Formula & Functional & Remark & Young's modulus (Y) [GPa] \\
\hline
amorphous TaAlOx (Ta:Al = 56:44) & ML-r2SCAN+rVV10 & a learned potential made the glass & 105 \\
Cu–Al–Zr glass (57 at.% Cu, 24 at.% Al and 19 at.% Zr) & ML-r2SCAN & a learned potential made the glass; the modulus is about 15% above a fully relaxed glass's & 106 \\
amorphous TaSrNbOx (Ta:Sr:Nb = 70:21:9) & ML-r2SCAN+rVV10 & a learned potential made the glass & 78 \\
amorphous InTiTaHfOx (In:Ti:Ta:Hf = 68:19:9:4) & ML-r2SCAN+rVV10 & a learned potential made the glass & 110 \\
amorphous Ni–Si–P (12 at.% Ni, 8 at.% Si and 80 at.% P) & ML-r2SCAN & a learned potential made the glass; the modulus is about 15% above a fully relaxed glass's & 61 \\
amorphous LaSiInOx (La:Si:In = 63:20:17) & ML-r2SCAN+rVV10 & a learned potential made the glass & 80 \\
amorphous Ag20Sn61Sb19 & ML-r2SCAN+rVV10 & a learned potential made the glass & 42.7 \\
amorphous TiPbOx (Ti:Pb = 55:45) & ML-r2SCAN+rVV10 & a learned potential made the glass & 56 \\
Sn–Sb glass (77 at.% Sn and 23 at.% Sb) & ML-r2SCAN+rVV10 & a learned potential made the glass & 42.9 \\
amorphous zirconium hafnium tin oxide (Zr₀.₈₁Hf₀.₁₄Sn₀.₀₅O₂) & ML-r2SCAN+rVV10 & a learned potential made the glass & 141 \\
amorphous Si67Zr28Co5 oxynitride with 72% N & ML-r2SCAN+rVV10 & a learned potential made the glass & 172 \\
amorphous TaWOx (Ta:W = 86:14) & ML-r2SCAN+rVV10 & a learned potential made the glass & 80 \\
amorphous Hf-Y-Si-O-N (cation ratio Hf:Y:Si = 35:33:32, N/(N+O) = 0.23) & ML-r2SCAN+rVV10 & a learned potential made the glass & 123 \\
Cr–Ni glass (85 at.% Cr and 15 at.% Ni) & ML-r2SCAN & a learned potential made the glass; the modulus is about 15% above a fully relaxed glass's & 123 \\
amorphous Co53Zr18Fe24B5 & ML-r2SCAN & a learned potential made the glass; the modulus is about 15% above a fully relaxed glass's & 133 \\
amorphous Sn62Si29Ga9 oxide & ML-r2SCAN+rVV10 & a learned potential made the glass & 98 \\
Co–Y–B glass (72 at.% Co, 9 at.% Y and 19 at.% B) & ML-r2SCAN & a learned potential made the glass; the modulus is about 15% above a fully relaxed glass's & 143 \\
amorphous Ge–Te–Se (19 at.% Ge, 46 at.% Te and 35 at.% Se) & ML-r2SCAN+rVV10 & a learned potential made the glass & 16.7 \\
amorphous Zn51Sb49 oxide & ML-r2SCAN+rVV10 & a learned potential made the glass & 91 \\
amorphous Zr-Si-O-N (cation ratio Zr:Si = 68:32, N/(N+O) = 0.26) & ML-r2SCAN+rVV10 & a learned potential made the glass & 131 \\
Bi–Ba–Si glass (59 at.% Bi, 12 at.% Ba and 29 at.% Si) & ML-r2SCAN & a learned potential made the glass; the modulus is about 15% above a fully relaxed glass's & 30.9 \\
amorphous Fe93B4Nb3 & ML-r2SCAN & a learned potential made the glass; the modulus is about 15% above a fully relaxed glass's & 148 \\
amorphous SrSiAlOx (Sr:Si:Al = 46:30:24) & ML-r2SCAN+rVV10 & a learned potential made the glass & 68 \\
amorphous Sn76Pb24 oxide & ML-r2SCAN+rVV10 & a learned potential made the glass & 85 \\
amorphous LaNbScOx (La:Nb:Sc = 69:24:7) & ML-r2SCAN+rVV10 & a learned potential made the glass & 83 \\
amorphous HfZrYOx (Hf:Zr:Y = 42:37:21) & ML-r2SCAN+rVV10 & a learned potential made the glass & 138 \\
amorphous Co85B11Nb4 & ML-r2SCAN & a learned potential made the glass; the modulus is about 15% above a fully relaxed glass's & 165 \\
amorphous Mg54Mo46 oxide & ML-r2SCAN+rVV10 & a learned potential made the glass & 74 \\
Zr–Co glass (81 at.% Zr and 19 at.% Co) & ML-r2SCAN & a learned potential made the glass; the modulus is about 15% above a fully relaxed glass's & 68 \\
amorphous As60In25W15 oxide & ML-r2SCAN+rVV10 & a learned potential made the glass & 52.2 \\
amorphous InGaGeOx (In:Ga:Ge = 55:38:7) & ML-r2SCAN+rVV10 & a learned potential made the glass & 109 \\
amorphous Ga–Sb–Se (9 at.% Ga, 11 at.% Sb and 80 at.% Se) & ML-r2SCAN+rVV10 & a learned potential made the glass & 16.9 \\